These calculated values have been blurred a little, so none is exact.

Checked the approximate r2SCAN meta-GGA energy for Si-site substitution in the sixth atomic plane of Si with respect to the main interfacial site for P in place of Ge or Si at the interface of Si0.5Ge0.5 on Si(001) (1.69×10¹⁴ per cm²) (remark: the alloy is an ordered stand-in) and got 0.0 eV.
We report the approximate HSE06 hybrid DFT impurity energy on the As sublattice in the first atomic plane of In0.25Ga0.75As, referenced to the principal interfacial site for carbon occupying the arsenic site at the boundary between the In0.25Ga0.75As layer and the underlying GaAs(001) (1.56 x 10^14 cm^-2) as 0.06 eV.
When N in place of Ge or Si at the interface of Ge on Si(001) (1.69×10¹⁴ per cm²) (remark: another sort of site lies lower) is treated with approximate HSE06 hybrid DFT, the energy of an interstitial at the interface relative to the main interface site is about -0.3 eV.
If approximate r2SCAN meta-GGA is used for magnesium occupying the gallium site at the boundary between the InAs layer and the underlying GaSb(001) (1.33 x 10^14 cm^-2), the resulting dopant energy on the Ga lattice site in the second GaSb atomic layer from the interface, relative to the primary interface site is about 0.01 eV.
What does approximate r2SCAN meta-GGA give for the dopant energy on the Si lattice site in the second Si atomic layer from the interface, relative to the primary interface site of substitutional Zn on Ge or Si sites at the Ge/Si(110) interface (1.59 x 10^14 cm^-2)? about 0.7 eV.
Here the dopant energy on the Ga sublattice deep inside In0.5Ga0.5P, relative to the primary interface site for Zn in place of Al, Ga or In at the interface of In0.5Al0.5P on In0.5Ga0.5P(001) (1.55×10¹⁴ per cm²) is given by approximate HSE06 hybrid DFT as -0.1 eV.
Applied to Al- or Ga-site Ge at the AlAs-on-GaAs(001) interface (1.56 x 10^14 cm^-2), approximate HSE06 hybrid DFT gives the dopant energy on the Al sublattice deep inside AlAs, relative to the primary interface site as 0.03 eV.
For Ga- or In-site Ge at the In0.5Ga0.5As-on-InP(001) interface (1.43 x 10^14 cm^-2), we find the approximate r2SCAN meta-GGA dopant energy on the Ga lattice site in the second In0.5Ga0.5As atomic layer from the interface, relative to the primary interface site to be about 0.02 eV.
